However they are worded, all statements below give machine-learned estimates of the named method's results, not calculations or measurements. Some random noise has been added.

If ML-estimated HSE06 is used for a vacant S site immediately neighbouring Cd substituting for Zn in ZnS (F-43m) (remark: all defects neutral), the resulting pairwise binding energy is 1.6 eV.
Entry for the Bi_N substitutional defect paired with a single Se atom replacing N at nearest-neighbour distance in bulk hexagonal BN: ML-estimated HSE06 pair binding strength (energy by which the neutral pair lies below its separate neutral constituents) = 0.59 eV.
This section concerns the Sn(100)/fluorite-type CoSi2(111) stack with 9.0 atoms of F per square nanometre between the layers (remark: not checked against measurements), whose relaxed work of separation (cost per unit area of detaching the film, with the impurity on the more favourable face) in ML-estimated r2SCAN is about 0.0 J/m2.
The interfacial work of separation (both surfaces relaxed, impurity retained by the one that binds it more strongly) for Sr(001)/YSi(010) (CrB structure) with a sheet density of 6.4e14 C atoms per cm² between film and substrate (remark: not checked against measurements), according to ML-estimated r2SCAN, is 1.3 J/m2.
Within the ML-estimated HSE06 approximation, the defect-pair binding energy (all species neutral, positive for attraction) for the 1NN complex of one C atom in place of a host Ge atom with Sb at a site normally held by Ge in rutile GeO2 takes the value 1.01 eV.
The short answer is that the ML-estimated HSE06 defect binding energy (pair and separate parts all uncharged, positive means bound) for an extra Hf atom between lattice sites adjacent to the Cr interstitial in zinc-blende ZnSe is 1.93 eV.
ML-estimated HSE06 binding energy (cost of moving the two defects far apart, all species neutral) for a complex of a substitutional O atom and Ca substituting for Si at nearest-neighbour separation in silicon: 3.4 eV.
This section concerns a vacancy with one Sb on neighbouring lattice sites in germanium with an interstitial B atom attached, whose interstitial trapping energy (energy before capture minus energy after, neutral charge states throughout) in ML-estimated HSE06 is about 5.32 eV.
Question: For the Ru(0001)/B-ended aluminium diboride-type ScB2(11-21) interface after the addition of 0.50 ML of F (remark: not checked against measurements), what is the relaxed separation work (lower of the values for leaving the impurity on the film or on the substrate) in ML-estimated r2SCAN? Answer: 0.2 J/m2.
With ML-estimated HSE06, the neutral-pair binding energy for a substitutional Au atom adjacent to a single Ag atom replacing Ge in Ge (Fd-3m) is 0.41 eV.
At the ML-estimated HSE06 level, the total association energy (energy released when the vacancy and all dopants come together, all species neutral) for a vacancy with one Te and one Se on neighbouring lattice sites in Ge (Fd-3m) is about 4.79 eV.
The short answer is that the ML-estimated HSE06 binding energy (neutral pair relative to its separate neutral parts, positive if bound) for a pair of adjacent defects in anatase TiO2 comprising the Zn_Ti substitutional defect and Zn on the Ti sublattice is about -0.9 eV.
For one Zn atom in an interstitial position where NiGe (MnP type) meets Ge(111) (remark: an idealized interface), the solute segregation energy (energy with the dopant at its preferred interface site less that with it in the semiconductor) expected from ML-estimated r2SCAN is about -2.5 eV.
Using ML-estimated r2SCAN, we find that the bulk-to-interface segregation energy for substitutional In where PtGe2 meets Si(110) (remark: an idealized interface) is about -1.6 eV.
The ML-estimated r2SCAN functional places the dopant segregation energy for F at an interstitial site located at the SiGe(001)/VIr boundary (remark: an idealized interface) at -0.3 eV.
